Estimated by a model fitted to DFT

Crystal & Method & Remark & W$_{sep}$ [J m⁻²] \\
\hline
Pnma Co2Si(001) on P42/mmc PtS(101) & ML-predicted r²SCAN+rVV10 & this method failed a lab check: work of separation & 2.22 \\
film of Pnma SrH$_{2}$ (100) on Pna2$_{1}$ CdP$_{2}$ (100) & ML-predicted r²SCAN+rVV10 & - & 0.78 \\
F-43m ZnTe(111)A on R-3m Ca2PI(0001) & ML-predicted r²SCAN+rVV10 & - & 0.85 \\
film of Pm$\bar{3}$n V$_{3}$Si (100) on P2$_{1}$/c MoO$_{2}$ (010) & ML-predicted r²SCAN+rVV10 & - & 2.89 \\
film of Im$\bar{3}$m Ta (110) on Im$\bar{3}$m Cr (110) & ML-predicted r²SCAN+rVV10 & - & 4.32 \\
F-43m NiMnSb(100) on R-3m PtCoO2(0001) & ML-predicted r²SCAN+rVV10 & - & 5.02 \\
film of P4/mmm MnAl (001) on I4/mmm HfH$_{2}$ (101) & ML-predicted r²SCAN+rVV10 & - & 2.88 \\
film of Pm$\bar{3}$m YZn (100) on Pnma Sr$_{2}$Si (100) & ML-predicted r²SCAN+rVV10 & this method failed a lab check: work of separation & 1.44 \\
MoN-ended MoN (11$\bar{2}$0) covered by CuZn (110) & ML-predicted r²SCAN+rVV10 & this method has passed no lab check, and failed one on pairs that react & 2.63 \\
film of I4$_{1}$/amd ThSiO$_{4}$ (110) on P6$_{3}$/m Ba$_{4}$Ta$_{2}$O$_{9}$ (10$\bar{1}$2) & ML-predicted r²SCAN+rVV10 & - & 0.84 \\
film of Pn$\bar{3}$m Ag$_{2}$O (110) on Pnma Ca$_{3}$AsN (100) & ML-predicted r²SCAN+rVV10 & - & 2.41 \\
film of C2/m Ti$_{8}$Se$_{3}$ (001) on R$\bar{3}$m CdCl$_{2}$ (0001) & ML-predicted r²SCAN+rVV10 & this method failed a lab check: work of separation & 1.04 \\